A fitted model's guesses for possibly hypothetical materials (not calculations)

[ML-r2SCAN] Ti10AlCrRh4 [I4/mmm]: states at Fermi level = 0.64 per eV per atom
[ML-r2SCAN] Ba4Ga7IrPd5 [I4mm]: states at Fermi level = 0.490 per eV per atom
[ML-r2SCAN] YNiC [P-62m]: states at Fermi level = 0.408 per eV per atom
[ML-r2SCAN] FeCo3As4 [Pm]: states at Fermi level = 0.291 per eV per atom
[ML-r2SCAN] Zr2MgHg [Fm-3m]: states at Fermi level = 0.548 per eV per atom
[ML-r2SCAN] PtIrPdZn [F-43m]: states at Fermi level = 0.89 per eV per atom
[ML-r2SCAN] Mn2NiGe2Pt [Pnma]: states at Fermi level = 0.343 per eV per atom
[ML-r2SCAN] MoPd4 [I4/m]: states at Fermi level = 0.89 per eV per atom